Estimated by a model fitted to DFT

With estimated r²SCAN+rVV10, we obtain for YNi2(100)/TaAs2(20-1) a work of interfacial separation of 2.94 J/m².
Calculations on Hf3Si2(111)/Ag3Sn(100) with estimated r²SCAN+rVV10 yield a work of interfacial separation of 2.83 J/m².
With estimated r²SCAN+rVV10, we obtain for the IrO2(101)/Tl(0001) interface (remark: this method has passed no lab check, and failed one on pairs that react) a work of separation (WoS) of 1.47 J/m².
Calculations on Pbcn FeAl3Si2(100) on Pnma GaO2H(100) with estimated r²SCAN+rVV10 (remark: this method failed a lab check: work of separation) yield a work of interfacial separation of 1.18 J/m².
With estimated r²SCAN+rVV10, we obtain for Pnma NiGe(011) on P-3m1 SrMg2As2(10-11) (remark: this method failed a lab check: work of separation) a work of interfacial separation of 1.1 J/m².
Calculations on Li(110)/MoC(11-20) with estimated r²SCAN+rVV10 yield a work of interfacial separation of 2.48 J/m².
With estimated r²SCAN+rVV10, we obtain for PaIr3(100)/YSi(111) a work of interfacial separation of 4.28 J/m².
Calculations on Ag2F(10-10)/Pt2Si(112) with estimated r²SCAN+rVV10 yield a work of interfacial separation of 1.97 J/m².
Calculations on the Zr-ended SrZrO3(010)/Tl(0001) interface with estimated r²SCAN+rVV10 (remark: this method failed a lab check: a work of adhesion's change between two substrates) yield a work of separation (WoS) of 0.61 J/m².
With estimated r²SCAN+rVV10, we obtain for Pm-3m Ti3AlC(111) on Pnma Ni3B(010) a work of interfacial separation of 5.37 J/m².
Calculations on the BaO-ended BaTiO3(001)/La(111) interface with estimated r²SCAN+rVV10 (remark: this method failed a lab check: a work of adhesion's change between two substrates) yield a work of separation (WoS) of 0.99 J/m².
With estimated r²SCAN+rVV10, we obtain for Fm-3m Au(110) on P3121 GaPO4(10-12) (remark: this method failed a lab check: work of separation) a work of interfacial separation of 1.04 J/m².
Calculations on ScAlO3(001)/RuP2(010) with estimated r²SCAN+rVV10 yield a work of interfacial separation of 1.52 J/m².
Calculations on Fm-3m TiC(100) on P41212 TeO2(101) with estimated r²SCAN+rVV10 (remark: this method failed a lab check: work of separation) yield a work of interfacial separation of 0.96 J/m².
With estimated r²SCAN+rVV10, we obtain for Fm-3m ZrB12(100) on Cmc21 Bi2GeO5(100) (remark: this method failed a lab check: work of separation) a work of interfacial separation of 2.48 J/m².
Calculations on hexagonal NbN(10-10)/Co2MnGe(111) with estimated r²SCAN+rVV10 yield a work of interfacial separation of 3.04 J/m².
Calculations on NiS(11-20)/Ni5Ge3(110) with estimated r²SCAN+rVV10 yield a work of interfacial separation of 2.08 J/m².
With estimated r²SCAN+rVV10, we obtain for LaCu2(10-11)/ScGe(010) a work of interfacial separation of 1.88 J/m².
With estimated r²SCAN+rVV10, we obtain for LaPd3(100)/AgAlSe2(101) (remark: this method failed a lab check: work of separation) a work of interfacial separation of 1.82 J/m².
With estimated r²SCAN+rVV10, we obtain for the Si-ended Ti3SiC2(0001)/Al(001) interface (remark: this method has passed no lab check, and failed one on pairs that react) a work of separation (WoS) of 2.26 J/m².
Calculations on hexagonal NbN(10-10)/BaMoO3(111) with estimated r²SCAN+rVV10 yield a work of interfacial separation of 2.98 J/m².
Calculations on Pm-3m TiRe(100) on Pm-3m AuZn(110) with estimated r²SCAN+rVV10 yield a work of interfacial separation of 3.48 J/m².
With estimated r²SCAN+rVV10, we obtain for I4/mmm Y2BiO2(001) on Pca21 PtGeSe(010) (remark: this method failed a lab check: work of separation) a work of interfacial separation of 2.56 J/m².
Calculations on P63mc MgTe(10-10) on P63mc CdSe(11-20) with estimated r²SCAN+rVV10 yield a work of interfacial separation of 0.43 J/m².
With estimated r²SCAN+rVV10, we obtain for CdCN2(01-12)/tetragonal GeO2(110) a work of interfacial separation of 0.81 J/m².
With estimated r²SCAN+rVV10, we obtain for SrRuO3(100)/CuAlSe2(110) (remark: this method failed a lab check: work of separation) a work of interfacial separation of 1.77 J/m².
With estimated r²SCAN+rVV10, we obtain for Ba3SnO(110)/Ru(10-11) a work of interfacial separation of 1.92 J/m².
With estimated r²SCAN+rVV10, we obtain for Ti3AlN(110)/perovskite CaSnO3(010) (remark: this method failed a lab check: work of separation) a work of interfacial separation of 4.63 J/m².
With estimated r²SCAN+rVV10, we obtain for Hf(0001)/SrIn2P2(0001) (remark: this method failed a lab check: work of separation) a work of interfacial separation of 2.56 J/m².
Calculations on Zr2Si(101)/Na(110) with estimated r²SCAN+rVV10 yield a work of interfacial separation of 1.07 J/m².
With estimated r²SCAN+rVV10, we obtain for F-43m CdS(110) on Fd-3m ZnRh2O4(110) a work of interfacial separation of 1.92 J/m².
With estimated r²SCAN+rVV10, we obtain for Pnma TiB(101) on Pmc21 ScAlN2(100) [wurtzite (11-20)] (remark: this method failed a lab check: work of separation) a work of interfacial separation of 3.02 J/m².